Estimates for ideal, clean interfaces

Q: What does ML-r2SCAN+rVV10 give for the body-centered cubic Na(100)/hexagonal WC(11-20) interface?
A: The separation work is 1.48 J/m2.

Task: estimate the ML-r2SCAN+rVV10 result for the NaCl-type KI(100)/cubic CaO(100) interface.
Answer: separation work 0.28 J/m2

Q: What does ML-r2SCAN+rVV10 give for the hexagonal Hf2S(0001)/orthorhombic LaYO3(100) interface (remark: this method failed a lab check: work of separation)?
A: The separation work is 2.27 J/m2.

Q: What does ML-r2SCAN+rVV10 give for the cubic AuZn(100)/hexagonal Ho(0001) interface?
A: The separation work is 3.34 J/m2.

Task: estimate the ML-r2SCAN+rVV10 result for the cubic ScPt3(110)/calcium ferrite-type SrIn2O4(001) interface (remark: this method failed a lab check: work of separation).
Answer: separation work 1.9 J/m2

Task: estimate the ML-r2SCAN+rVV10 result for the tetragonal Hf2Ge(112)/full-Heusler Co2MnSn(111) interface.
Answer: separation work 4.29 J/m2

Q: What does ML-r2SCAN+rVV10 give for the orthorhombic Sr2Si(100)/4H-CdBr2(0001) interface?
A: The separation work is 0.52 J/m2.

Task: estimate the ML-r2SCAN+rVV10 result for the cubic Ar(100)/rhombohedral Al2O3(11-23) interface.
Answer: separation work 0.19 J/m2